Estimates for ideal, clean interfaces

| compound | theory | remark | work of separation [J/m2] |
|---|---|---|---|
| cubic TiIr₃(100) on top of rhombohedral Pd₂₀Te₇(011̄2) | estimated r²SCAN+rVV10 | - | 4.13 |
| hexagonal LaCu₂(0001) on top of rhombohedral SrSn₂As₂(0001) | estimated r²SCAN+rVV10 | - | 1.59 |
| tetragonal Hf₅Te₄(100) on top of cubic cadmium telluride (110) | estimated r²SCAN+rVV10 | this method failed a lab check: work of separation | 0.4 |
| cubic cadmium sulfide (111)A on top of cubic indium phosphide (111)B | estimated r²SCAN+rVV10 | - | 1.71 |
| cubic lead(110) on top of orthorhombic yttrium scandate (110) | estimated r²SCAN+rVV10 | this method failed a lab check: work of separation | 0.69 |
| R-3m MgAl2Se4(0001) on F-43m AlP(110) | estimated r²SCAN+rVV10 | - | 0.17 |
| cubic cadmium selenide (111)A on top of tetragonal lanthanum oxytelluride (102) | estimated r²SCAN+rVV10 | - | 0.65 |
| BaO-terminated barium titanate (001)/barium(110) interface | estimated r²SCAN+rVV10 | this method failed a lab check: a work of adhesion's change between two substrates | 0.42 |
| C2/m Sc2Si2O7(010) on P-3m1 HfS2(0001) | estimated r²SCAN+rVV10 | - | 0.39 |
| tetragonal barium molybdate (001) on top of hexagonal lead iodide (0001) | estimated r²SCAN+rVV10 | - | 0.24 |
| orthorhombic BaCu₂S₂(100) on top of tetragonal lanthanum oxychloride (001) | estimated r²SCAN+rVV10 | - | 0.49 |
| hexagonal carbon(0001) on top of cubic zinc sulfide (111)B | estimated r²SCAN+rVV10 | this method failed a lab check: work of separation | 0.31 |
| NiAl(110) on W-ended WC(0001) (tungsten carbide structure) | estimated r²SCAN+rVV10 | this method has passed no lab check, and failed one on pairs that react | 4.41 |
| hexagonal Sc₅Ge₃(101̄0) on top of cubic gallium arsenide (110) | estimated r²SCAN+rVV10 | this method failed a lab check: work of separation | 2.09 |
| cubic diiridium phosphide (111) on top of orthorhombic lead chloride (101) | estimated r²SCAN+rVV10 | this method failed a lab check: work of separation | 0.78 |
| zirconium silicate (100)/vanadium(110) interface | estimated r²SCAN+rVV10 | this method failed a lab check: a work of adhesion's change between two substrates | 1.82 |
| hexagonal molybdenum monocarbide (112̄0) on top of orthorhombic BaPdS₂(110) | estimated r²SCAN+rVV10 | this method failed a lab check: work of separation | 1.7 |
| tetragonal Gd₂BiO₂(001) on top of hexagonal ThNi₂(101̄1) | estimated r²SCAN+rVV10 | - | 2.38 |
| trigonal IrGe₄(0001) on top of hexagonal palladium silicide (0001) | estimated r²SCAN+rVV10 | - | 3.01 |
| Fm-3m Cu(110) on R-3m RbSmS2(0001) | estimated r²SCAN+rVV10 | this method failed a lab check: work of separation | 0.35 |
| tetragonal NaMgAs(101) on top of tetragonal BaZrN₂(001) | estimated r²SCAN+rVV10 | - | 1.48 |
| hexagonal lanthanum fluoride selenide (101̄0) on top of trigonal SrZn₂As₂(101̄1) | estimated r²SCAN+rVV10 | - | 0.49 |
| cubic Sr₃BiN(110) on top of orthorhombic calcium titanate (100) | estimated r²SCAN+rVV10 | - | 0.94 |
| cubic Ir₃Ge₇(110) on top of cubic barium stannate (100) | estimated r²SCAN+rVV10 | this method failed a lab check: work of separation | 1.43 |
| cubic ScRh₃(110) on top of orthorhombic gadolinium scandate (100) | estimated r²SCAN+rVV10 | this method failed a lab check: work of separation | 2.16 |
| Pnnm Zr2Se(010) on R-3m LiPb(10-11) | estimated r²SCAN+rVV10 | - | 1.69 |
| orthorhombic Ir₂Si(100) on top of cubic zinc sulfide (110) | estimated r²SCAN+rVV10 | this method failed a lab check: work of separation | 1.84 |
| monoclinic Sr₂Ru₃O₁₀(101̄) on top of cubic calcium fluoride (110) | estimated r²SCAN+rVV10 | this method failed a lab check: work of separation | 1 |
| hexagonal molybdenum phosphide (0001) on top of trigonal SrMg₂As₂(0001) | estimated r²SCAN+rVV10 | this method failed a lab check: work of separation | 2.13 |
| cubic thorium mononitride (111) on top of titanium dioxide (101) [I4₁/amd] | estimated r²SCAN+rVV10 | this method failed a lab check: work of separation | 2.9 |
| orthorhombic TaNi₃(010) on top of cubic rhodium(110) | estimated r²SCAN+rVV10 | - | 5.41 |
| Pm-3n Mo3Si(111) on P63/mmc Pt2B(10-10) | estimated r²SCAN+rVV10 | - | 4.52 |